Estimated by a model fitted to DFT

Task: estimate the surrogate HSE06 result for the vacancy–Co complex (v_O–Co_i) in zircon (ZrSiO4).
Answer: complex binding energy for neutral defects (positive = bound) 1.38 eV

Task: estimate the ML-HSE06 result for the Cr–Ni complex (Cr_i–Ni_i) in diamond cubic silicon.
Answer: complex binding energy for neutral defects (positive = bound) 0.3 eV

Q: What does ML-HSE06 give for the C–vacancy complex (C_O–v_O) in rhombohedral lanthanum aluminate?
A: The complex binding energy for C_O^2- + v_O^2+ ⇌ (C_O-v_O)^0 (positive = bound) is 1.38 eV.

Q: What does ML-estimated HSE06 give for Br on O's site next to interstitial O in monoclinic HfO2 (P21/c)?
A: The complex binding energy for Br_O^- + O_i^2- ⇌ (Br_O-O_i)^3- (positive = bound) is 0.52 eV.

Q: What does ML-HSE06 give for the C–C complex (C_Ge–C_O) in rutile germanium dioxide (P42/mnm)?
A: The complex binding energy for Fermi energy at mid-gap (positive = bound) is 2.87 eV.

Q: What does ML-estimated HSE06 give for the C–Sr complex (C_La–Sr_La) in hexagonal lanthanum oxide?
A: The complex binding energy for C_La^3- + Sr_La^- ⇌ (C_La-Sr_La)^4- (positive = bound) is -0.05 eV.

Task: estimate the ML-predicted HSE06 result for the Be–Mg complex (Be_C–Mg_Si) in 4H-silicon carbide (P63mc).
Answer: complex binding energy for Be_C^0 + Mg_Si^- ⇌ (Be_C-Mg_Si)^- (positive = bound) 1.53 eV

Q: What does ML-estimated HSE06 give for N substituting for O paired with vanadium at an interstitial site in alpha-quartz silica?
A: The complex binding energy for N_O^0 + vanadium_i^2+ ⇌ (N_O-vanadium_i)^2+ (positive = bound) is 1.2 eV.

Task: estimate the ML-predicted HSE06 result for the Na–Fe complex (Na_In–Fe_i) in bixbyite indium oxide.
Answer: complex binding energy for Na_In^- + Fe_i^3+ ⇌ (Na_In-Fe_i)^2+ (positive = bound) 2.93 eV

Task: estimate the ML-predicted HSE06 result for the Mg–C complex (Mg_In–C_i) in CuAu-I ordered In0.5Ga0.5As (P-4m2) (modeled as an ordered alloy).
Answer: complex binding energy for Mg_In^- + C_i^2+ ⇌ (Mg_In-C_i)^+ (positive = bound) 1.04 eV

Q: What does surrogate HSE06 give for Al on Ge's site next to F on Ge's site in diamond-cubic Ge (Fd-3m)?
A: The complex binding energy for Al_Ge^- + F_Ge^+ ⇌ (Al_Ge-F_Ge)^0 (positive = bound) is 1.51 eV.

Q: What does ML-HSE06 give for the Li–Ta complex (Li_Ga–Ta_Ga) in ZB gallium arsenide?
A: The complex binding energy for neutral defects (positive = bound) is 2.43 eV.

Q: What does ML-HSE06 give for I on O's site next to Re on Hf's site in HfSiO4 (I41/amd)?
A: The complex binding energy for I_O^0 + Re_Hf^- ⇌ (I_O-Re_Hf)^- (positive = bound) is 2.19 eV.

Task: estimate the ML-HSE06 result for the Mg–Re complex (Mg_B–Re_B) in hexagonal boron nitride.
Answer: complex binding energy for Fermi energy at the valence band edge (positive = bound) 0.23 eV

Q: What does ML-predicted HSE06 give for Sn on Zr's site next to Ti on Zr's site in monoclinic ZrO2 (P21/c)?
A: The complex binding energy for Fermi energy at mid-gap (positive = bound) is 0.11 eV.

Q: What does ML-estimated HSE06 give for the Ti–Na complex (Ti_Ga–Na_i) in beta-gallium oxide?
A: The complex binding energy for neutral defects (positive = bound) is 0.04 eV.

Q: What does ML-estimated HSE06 give for the Li–P complex (Li_Si–P_Si) in zinc-blende Si0.5Ge0.5 (modeled as an ordered alloy)?
A: The complex binding energy for Li_Si^- + P_Si^+ ⇌ (Li_Si-P_Si)^0 (positive = bound) is 0.52 eV.

Q: What does surrogate HSE06 give for C on O's site next to F on O's site in MgO (Fm-3m)?
A: The complex binding energy for C_O^6+ + F_O^+ ⇌ (C_O-F_O)^7+ (positive = bound) is -2.2 eV.

Q: What does surrogate HSE06 give for the As–Sn complex (As_O–Sn_i) in rutile tin dioxide (P42/mnm)?
A: The complex binding energy for As_O^0 + Sn_i^3+ ⇌ (As_O-Sn_i)^3+ (positive = bound) is 2.31 eV.

Q: What does ML-predicted HSE06 give for the Sc–H complex (Sc_C–H_i) in diamond (carbon)?
A: The complex binding energy for Sc_C^- + H_i^- ⇌ (Sc_C-H_i)^2- (positive = bound) is -0.76 eV.

Task: estimate the estimated HSE06 result for the K–vacancy complex (K_Al–v_Al) in alpha-alumina (R-3c).
Answer: complex binding energy for K_Al^- + v_Al^2- ⇌ (K_Al-v_Al)^3- (positive = bound) 1.56 eV

Task: estimate the ML-estimated HSE06 result for B on Zn's site next to interstitial H in zincite (ZnO).
Answer: complex binding energy for B_Zn^+ + H_i^+ ⇌ (B_Zn-H_i)^2+ (positive = bound) 0.05 eV

Task: estimate the ML-estimated HSE06 result for the Ba–Sn complex (Ba_Zn–Sn_Zn) in zinc-blende ZnSe.
Answer: complex binding energy for Ba_Zn^0 + Sn_Zn^2+ ⇌ (Ba_Zn-Sn_Zn)^2+ (positive = bound) 0.1 eV

Q: What does ML-estimated HSE06 give for C on S's site next to a vacancy of S in zinc-blende ZnS (F-43m)?
A: The complex binding energy for C_S^0 + v_S^2+ ⇌ (C_S-v_S)^2+ (positive = bound) is 0.49 eV.

Q: What does surrogate HSE06 give for Hf on Ga's site next to a vacancy of In in InGaZnO4 (P2/m) (an ordered alloy)?
A: The complex binding energy for neutral defects (positive = bound) is 2.05 eV.

Q: What does surrogate HSE06 give for the Sr–Cr complex (Sr_Ga–Cr_i) in wurtzite gallium nitride?
A: The complex binding energy for Fermi energy at mid-gap (positive = bound) is 1.45 eV.

Task: estimate the estimated HSE06 result for Sc on B's site next to interstitial Co in cubic BAs (F-43m).
Answer: complex binding energy for neutral defects (positive = bound) 0.31 eV

Q: What does surrogate HSE06 give for Sn on Si's site next to a vacancy of O in Si2N2O (Cmc21)?
A: The complex binding energy for Sn_Si^0 + v_O^0 ⇌ (Sn_Si-v_O)^0 (positive = bound) is 1.88 eV.

Q: What does ML-HSE06 give for the Mg–Ta complex (Mg_Mo–Ta_Mo) in molybdenite (molybdenum disulfide) (P63/mmc)?
A: The complex binding energy for Mg_Mo^2- + Ta_Mo^- ⇌ (Mg_Mo-Ta_Mo)^3- (positive = bound) is -0.93 eV.

Q: What does ML-HSE06 give for the Ge–La complex (Ge_Y–La_Y) in cubic yttrium oxide (Ia-3)?
A: The complex binding energy for neutral defects (positive = bound) is 0.2 eV.